Estimates for ideal, clean interfaces

Ni5Ge3(100)/Pb3O4(110) junction by surrogate r2SCAN+rVV10 (remark: this method failed a lab check: work of separation) → W_sep 1.16 J m-2
TbAs(100)/CaSe(100) junction by surrogate r2SCAN+rVV10 (remark: this method failed a lab check: work of separation) → W_sep 1.16 J m-2
Os(0001)/Nb3Sn(100) junction by surrogate r2SCAN+rVV10 → W_sep 4.7 J m-2
PtS(101)/BaWO4(001) junction by surrogate r2SCAN+rVV10 → W_sep 0.63 J m-2
P-3m1 PdTe2(0001) on C2/m Y2Si2O7(110) by surrogate r2SCAN+rVV10 (remark: this method failed a lab check: work of separation) → W_sep 0.43 J m-2
NbB(001)/AuSn(0001) junction by surrogate r2SCAN+rVV10 → W_sep 2.75 J m-2
Sr(111) in contact with VN(001) by surrogate r2SCAN+rVV10 (remark: this method has passed no lab check, and failed one on pairs that react) → W_sep 1.32 J m-2
Cu(001) in contact with corundum-structured Ga2O3(11−20) by surrogate r2SCAN+rVV10 (remark: this method failed a lab check: a work of adhesion's change between two substrates) → W_sep 1.47 J m-2